Predictions of a model fitted to DFT.

We ran ML-r2SCAN+rVV10 on TiSnSe3 in P-1 and found that its hole effective mass is 0.50 m_e.
When amorphous 59TiO2·20.5B2O3·20.5HfO2 is calculated with ML-r2SCAN with HSE06's shift (remark: a learned potential made the glass; this method failed a lab check), the predicted Tauc band gap is 4.21 eV.
We ran ML-DFT-r2SCAN on the (001) surface of LaHfPd6 in P4/mmm and found that its surface energy γ is 1.46 J m-2.
We ran ML-r2SCAN+rVV10 on monoclinic C16H14N2O in #11 and found that its predicted band gap is 2.71 eV.
When hexagonal AcAuO2 in #194 is calculated with ML-DFT-HSE06, the static dielectric constant ε_0 is 11.0.
We ran ML-r2SCAN+rVV10 with HSE06 band edges on SmRh(110) (Pm-3m)/V2O5(001) (P21/m) (remark: this method failed a lab check; 4f levels left out) and found that its Schottky barrier height for electrons is 0.25 eV.
We ran ML-r2SCAN+rVV10 on a K(100) (Im-3m)/GeTe(11-20) (R3m) stack (remark: this method failed a lab check) and found that its ideal work of separation is 0.86 J m-2.
When tetragonal ZrSc2Ag4Te2As(001) in #129 is calculated with an ML model of the study of adsorption in HSE06 (starting from r2SCAN+rVV10's structures), the HSE06 ΔE_ads(O) is 1.00 eV.
When AlInN2(100) (Pmc21) [wurtzite (11-20)]/CaSnO3(010) (Pnma) is calculated with ML-r2SCAN+rVV10 with HSE06 band edges, the VBM of the film relative to the substrate is 1.66 eV.
When a vacant O site (Va(O)) in monoclinic Na2MgHf5O12 in #13 is calculated with ML-r2SCAN with HSE06 band edges (remark: further charges may be stable), the (0/-1) level relative to the valence band maximum is 5.56 eV.
When monoclinic Mg5Pd2Ga5 in #12 is calculated with ML-DFT-r2SCAN, the bulk modulus B_0 is 71 GPa.
We ran ML-DFT-r2SCAN on tetragonal Sc4AlBi in #97 and found that its shear modulus μ is 39.3 GPa.